Estimates, from a fitted model

Columns: ML-estimated band gap [eV]; ML-estimated melting point [K]; ML-estimated shear modulus [GPa]; ML-estimated thermal conductivity [W/(m K)]
Mo$_2$Sn$_3$Y$_6$Se$_{19}$ is 0.84 1333 21 1.2
Zr$_{0.75}$YTi$_{0.25}$O$_3$ is 2.02 2392 78 2.1
CdSb$_4$S$_8$ is 1.68 868 16 1.0
KBaP$_2$S$_6$ is 3.77 1034 12 1.0
Ag$_3$Dy$_2$KTe$_5$ (space group Cmcm, #63) is 1.24 1238 18 0.63
PtV$_4$Ca$_4$O$_{15}$ is 2.28 1599 35 3.2
Ho$_2$O$_2$SiN$_2$ is 4.18 2316 68 4.5
CdSc$_2$YCsS$_6$ is 2.41 1682 27 1.2
Ir$_{0.335}$Rh$_{0.335}$S$_2$ is 1.38 1412 80 9
KTcO4·3H2O is 3.84 515 9 1.4
PdSO (space group Pbca) is 1.17 958 25 18
Ba$_{0.83}$Co$_{0.17}$O is 2.39 1732 33 1.1
Pb$_{0.368}$Co$_{0.032}$Ca$_{0.3}$Sr$_{0.3}$MoO$_4$ is 3.01 1430 31 1.7
I0.05Br0.95F is 2.54 281 5.6 0.9
Sr6SiNiCl6O6 is 3.58 1460 27 1.5
BaSi2MnO6 (space group C2/c) is 4.57 1529 43 2.3
AgTiS$_2$ is 0.70 1367 29 0.9
Tl4SnI6 is 2.13 637 8 0.28
Al$_{0.0328}$Zn$_{1.02}$Cu$_{2.06}$Si$_{0.3772}$Ge$_{0.57}$Se$_4$ is 1.55 1179 28 2.0
La$_{0.2}$Nd$_{0.8}$CoB$_5$O$_{10}$ is 3.84 1453 79 4.0
In$_{1.7}$Sn$_{0.3}$O$_3$ is 3.52 1909 64 5.8
ErH2Br0.1Cl0.9O2 is 6.02 1024 32 1.7
Rb$_2$AgBiBr$_{5.8}$I$_{0.2}$ is 2.12 774 8 0.33
Mn$_{0.92}$Cr$_{0.08}$I$_2$ (space group P$\bar{3}$m1, #164) is 3.73 889 9 1.2